Machine-learning estimates, not calculations

Compound	Symmetry	Case	Method	Migration barrier [eV]
YOF	R-3m	N migration by the interstitial mechanism, rhombohedral, charge -1	surrogate r²SCAN	1.77
Ru	P63/mmc	W migration by the vacancy mechanism, hcp, on Ru's site, paired with a vacancy of Ru	ML-r²SCAN	2.43